Rough figures, taken from calculations and perturbed at random

formula & symmetry & case & theory & remark & result \\
\hline
Hf0.5Zr0.5O2 in hafnia's polar orthorhombic form, with Hf and Zr in alternate (001) planes & - & interstitially diffusing Sb carrying total charge -1 & approximate HSE06 & In r2SCAN a form with the displaced host atom further from the guest, or the host further rearranged, lies up to 0.4 eV below the lowest compact form & hopping barrier for long-range diffusion (along [0 0 1]) 1.07 eV \\
polar orthorhombic HfO2 & - & Al on Hf's site next to Zr on Hf's site & approximate HSE06 & - & energy lowering upon pairing, Al_Hf(0) + Zr_Hf(0) → Al_Hf–Zr_Hf(0) -0.26 eV \\
corundum (Al2O3) & - & C on the O site paired with Ga at an Al site & approximate HSE06 & - & binding energy associated with C_O(0) + Ga_Al(0) → C_O–Ga_Al(0) -0.04 eV \\
bulk 2H-WS2 & - & nearest-neighbor pair of a H interstitial and a vacancy on the W site & approximate HSE06 & v_W–H_i(-3) may not be converged; at or just beyond a band edge in HSE06 & ε(-2/-3) above the valence band maximum 1.71 eV \\
3C-SiC & - & B atom occupying a Si site beside a B atom occupying a C site & approximate HSE06 & - & charge transition level (-1/-2) below the conduction band minimum 0.42 eV \\
Si3N4 & P63/m & interstitial Sn diffusion, β-phase, charge 0 & approximate r2SCAN & - & diffusion barrier (along [0 0 1]) 0.05 eV \\
CdTe & F-43m & vanadium migration by the interstitial mechanism, zinc-blende, charge +2, unpaired electrons: 3 & approximate r²SCAN & The search reached its limit of time before it had tried every likely hop, so a lower path is likelier than usual; By the program's test, r2SCAN's top is a crossing of two electronic states, and not a smooth saddle & migration barrier (in all three dimensions) 1.23 eV \\
zinc-blende GaAs & - & arsenic at a gallium site next to an indium atom occupying a gallium site & approximate HSE06 & - & ε(+1/0) referenced to the valence band edge 1.12 eV \\
wurtzite BeO & - & complex of substitutional F on the O site and a single B atom replacing Be at nearest-neighbour separation & approximate HSE06 & B_Be–F_O can rearrange into a lower defect & location of ε(+1/0) above the valence band edge 6.11 eV \\
diamond cubic Si & Fd-3m & B at a Si site next to substitutional Pt on the Si sublattice & approximate HSE06 & - & transition level above valence band (0/-1) 0.77 eV \\
alpha-quartz GeO2 & P3121 & nearest-neighbor pair of P at a Ge site and P at a Ge site & approximate HSE06 & the host may rearrange around P_Ge–P_Ge(0) & transition level above valence band (+2/0) 4.19 eV \\
zinc-blende GaSb & - & Na_i(+1) & approximate r2SCAN & - & migration enthalpy (in all three dimensions) 1.1 eV \\
α-quartz SiO2 & - & interstitial O atom and the As_Si substitutional defect side by side & approximate HSE06 & - & binding energy (positive if they attract) (between neutral defects) 2.55 eV \\
fluorite CaF2 & - & Y on Ca's site next to a vacancy of Ca & approximate HSE06 & - & reaction energy gain for Y_Ca(+1) + v_Ca(-2) → Y_Ca–v_Ca(-1) 1.55 eV \\
Cu2O & Pn-3m & Al_i in charge state +3, cuprite & approximate r2SCAN & r2SCAN's barrier changed by +0.39 eV from the smaller supercell to the larger, so it may not be converged in the cell's size; The lowest form's or the saddle's largest moves, in the smaller cell and then in HSE06, add up to over 0.8 Å, so HSE06's value is less sure & migration barrier (in all three dimensions) 0.91 eV \\
zircon, ZrSiO4 & - & Mo interstitial carrying total charge +2, unpaired electrons: 2 & approximate r2SCAN & - & rate-limiting migration barrier (along [0 0 1]) 0.73 eV \\
Cu & - & Re_Cu + V_Cu complex, fcc & approximate r2SCAN & The lowest form has the vacancy as far from the guest as the definition allows, so they may repel, and be kept together only by the definition & activation energy for migration (in all three dimensions) 1.22 eV \\
h-BN & - & nitrogen vacancy & approximate HSE06 & - & 0/-1 level relative to the VBM 4.82 eV \\
β-Ga2O3 & - & beryllium replacing a gallium atom paired with lithium in place of one gallium atom & approximate HSE06 & the host may rearrange around Be_Ga–Li_Ga(+1) & complex binding energy for total charge +1 0.78 eV \\
zinc-blende BAs & - & C on As's site next to a vacancy of B & approximate HSE06 & - & -2/-3 thermodynamic level below the CBM 0.33 eV \\
tetragonal SrTiO3 & - & Si interstitial in the +4 charge state & approximate r2SCAN & - & energy barrier for diffusion (excluding formation) (in all three dimensions) 1.69 eV \\
InGaZnO4 & P2/m & nearest-neighbour configuration of substitutional Mg on the Zn site and Si at a site normally held by Ga, an ordered alloy & approximate HSE06 & - & binding energy for E_F pinned at the valence band's top -0.02 eV \\
diamond (C) & - & P_C-C_i complex & approximate HSE06 & P_C–C_i(+1) is lower with its parts further apart & +2/+1 level, VBM-referenced 0.41 eV \\
YOF & R-3m & migration of interstitial sulfur, rhombohedral, charge -2 & approximate r2SCAN & In r2SCAN a form with the displaced host atom further from the guest, or the host further rearranged, lies up to 0.2 eV below the lowest compact form & diffusion barrier (within the (0 0 1) plane) 0.96 eV \\
zinc-blende SiGe & F-43m & B_Si-F_i complex, an ordered alloy & approximate HSE06 & B_Si–F_i can rearrange into a lower defect; B_Si(-1) can rearrange into a lower defect; F_i can rearrange into a lower defect & binding energy (positive if they attract) (B_Si(-1) + F_i(-1) → B_Si–F_i(-2)) -0.06 eV \\
ZnTe & F-43m & He interstitial [0], zinc-blende & approximate r2SCAN & - & migration barrier (in all three dimensions) 0.68 eV \\
wurtzite AlN & P63mc & yttrium at an aluminum site next to an yttrium atom occupying an aluminum site & approximate HSE06 & - & Fermi-level-dependent binding energy at the valence band's top -0.04 eV \\
wurtzite GaN & P63mc & Li-on-Ga substitution and a single Zn atom replacing Ga on neighbouring sites & approximate HSE06 & the host may rearrange around Li_Ga–Zn_Ga(+1); a lower state of Li_Ga–Zn_Ga(+1) may be missing & complex binding energy, Li_Ga(+1) + Zn_Ga(0) → Li_Ga–Zn_Ga(+1) 1.26 eV \\
cubic AlAs & - & Al vacancy & approximate HSE06 & v_Al can rearrange into a lower defect & -2/-3 charge-state transition energy above the VBM 1.65 eV \\
hafnon, HfSiO4 & - & B on Si's site next to F on O's site & approximate HSE06 & - & binding energy of the neutral pair 6.61 eV \\
wurtzite ZnO & P63mc & nearest-neighbour configuration of a vacancy on the O sublattice and the Mg_Zn substitutional defect & approximate HSE06 & - & association energy for Mg_Zn(0) + v_O(0) → Mg_Zn–v_O(0) -0.08 eV \\
MgO & Fm-3m & N_O-V_Mg complex & approximate HSE06 & N_O–v_Mg(+3) can rearrange into a lower defect; N_O–v_Mg can rearrange into a lower defect & transition level below conduction band (+3/+1) 5.33 eV \\